Estimated by a model fitted to DFT

A complex of arsenic substituting for silicon and a Pt_Si substitution in 4H-SiC was studied in surrogate HSE06, where its neutral complex dissociation energy equals 2.17 eV.

Within ML-HSE06, a complex of Si at a Hf site and Zr substituting for Hf in hafnon, HfSiO4 is found to have a binding energy (positive if they attract) (Fermi level at the valence band's top) of -0.03 eV.

One N atom in an interstitial position immediately neighbouring interstitial Cu in m-HfO2 was studied in estimated HSE06, where its binding energy (positive if they attract) (Fermi level at the host's own trapped hole's level) equals -1.42 eV.

The Y-on-Mo substitution and a single Li interstitial on neighbouring sites in 2H-MoS2 in P63/mmc was studied in ML-predicted HSE06, where its binding energy with pair and constituents neutral equals 1.93 eV.

The nearest-neighbour pair of one Al atom in an interstitial position and Ge occupying one Al site in α-Al2O3 was studied in ML-estimated HSE06, where its binding energy for E_F pinned at the valence band's top equals -1.34 eV.

Within surrogate HSE06, P on O's site next to interstitial Si in α-quartz SiO2 is found to have an energy gain upon P_O(+1) + Si_i(+2) → P_O–Si_i(+3) of 0.56 eV.

Within surrogate HSE06, the Cu_Zn-Sc_Zn complex in wurtzite ZnO is found to have an association energy for Cu_Zn(0) + Sc_Zn(+1) + e⁻ → Cu_Zn–Sc_Zn(0) of 0.4 eV.

Interstitial Fe next to one B atom in place of a host Si atom in sinoite (Si2N2O) was studied in ML-HSE06, where its binding energy (positive if they attract) (Fermi level at the conduction band's bottom) equals -0.31 eV.

Within ML-predicted HSE06, a nitrogen atom occupying an oxygen site next to a nickel interstitial in β-Ga2O3 in C2/m is found to have an association energy for N_O(0) + Ni_i(+1) → N_O–Ni_i(+1) of 1.36 eV.

The Ti vacancy next to a vacant Ti site in rutile TiO2 was studied in ML-HSE06, where its binding energy (positive if they attract) (Fermi level at the host's own trapped hole's level) equals 0.62 eV.

Within ML-estimated HSE06, the first-neighbour pair formed by interstitial Be and substitutional Br on the As site in CuAu-I ordered InGaAs2 (an ordered alloy) is found to have a binding energy associated with Br_As(+2) + Be_i(+2) + 3 e⁻ → Br_As–Be_i(+1) of -0.39 eV.

Within ML-predicted HSE06, the nearest-neighbour pair of a single Mo atom replacing Ga and a single P atom replacing N in wurtzite GaN is found to have a binding energy for Mo_Ga(+2) + P_N(0) → Mo_Ga–P_N(+2) of 0.37 eV.

Substitutional Sc on the B site and one Sc atom in place of a host B atom side by side in h-BN was studied in ML-predicted HSE06, where its pair binding energy at total charge +1 equals 0.78 eV.

Within ML-predicted HSE06, Ti replacing a Mg atom paired with Ti in place of one Mg atom in rock-salt MgO is found to have a neutral binding energy of 0.35 eV.

Within ML-HSE06, one Fe atom in an interstitial position and substitutional O on the Se site side by side in 2H-WSe2 in P63/mmc is found to have a binding energy evaluated at mid-gap of 0.08 eV.

The Si_C-K_i pair in diamond was studied in ML-predicted HSE06, where its binding energy evaluated at the valence band's top equals -0.19 eV.